Formula; Symmetry; Functional; Compression modulus [GPa]
LaPGa2Al4; P4/mmm, tetragonal; ML-DFT-r2SCAN; 78
Hg3Cs2Se4; R3m, rhombohedral; ML-r2SCAN+rVV10; 22.6